Predictions of a model fitted to DFT for known or invented materials.

Q: What does ML-r2SCAN+rVV10 give for the lithium thorium chloride LiTh2Cl6 (P2_1/c, no. 14)?
A: The estimated band gap with spin-orbit coupling is 0.25 eV.

Q: What does ML-r2SCAN+rVV10 give for YSi(010) with a Cd(0001) overlayer (remark: this method failed a lab check)?
A: The contact angle is 0 degrees.

Q: What does ML-r2SCAN+rVV10 give for the chromium iridium oxide CrIrO5 (Pnma, no. 62)?
A: The largest atomic moment is 0.66 μB.

Task: estimate the ML-r2SCAN+rVV10 with HSE06 band edges result for a La2O3(110) (Ia-3)/BaSrTi2O6(100) (I4mm) [perovskite (110)] heterostructure.
Answer: conduction offset (film less substrate) 1.80 eV

Task: estimate the ML-DFT (r2SCAN) result for Mg3Ni8Pt4Rh3 intermetallic (P-62m, no. 189).
Answer: unscreened plasma energy of free electrons 3.81 eV

Q: What does ML-r2SCAN+rVV10 with HSE06 band edges give for a SrCaGe(001) (Pnma)/KNdTe2(10-14) (R-3m) heterostructure (remark: 4f levels left out)?
A: The conduction offset (film less substrate) is 0.53 eV.

Task: estimate the ML-DFT (r2SCAN) result for CoTe2Ir2Ru (R-3m, no. 166).
Answer: states at the Fermi level 0.553 per eV per atom

Task: estimate the ML-DFT (r2SCAN) result for Pd8Ge2O (C2/m, no. 12).
Answer: reflectance (550 nm) 52.8 %